Estimates for ideal, clean interfaces

- Li(110) on Mn5Si3-type Ti5Si3(10−10): ML-predicted r²SCAN+rVV10 (remark: this method has passed no lab check, and failed one on pairs that react) work of separation (WoS) 1.97 J m⁻²